Surrogate-model predictions for possibly hypothetical materials (not first-principles results):

Formula & Symmetry & Case & Theory & Result \\
\hline
SrHo2S4 & Pnma & - & ML-r2SCAN & highest longitudinal phonon frequency at gamma 345 cm-1 \\
tetragonal FeNi5As & P4/mmm & - & ML-r2SCAN & highest plasma frequency 2.40 eV \\
cubic Hf7MoO16 & Fm-3m & 300 K & ML-r2SCAN & frequency below which heat is carried (50%) 71.2 cm-1 \\
hexagonal SrCa3Pt2 & P6/mmm & - & ML-r2SCAN & plasmonic quality −ε1/ε2 at 633 nm 0.74 \\